Neural-network predictions for possibly hypothetical materials.

Crystal & Symmetry & System & Method & Energy cost of swapping two nearby atoms [eV] \\
\hline
Ti2Mn3Co & R-3m, no. 166 & (Co_Mn + Mn_Co) defect complex, charge: 0 & ML-r²SCAN & -0.10 \\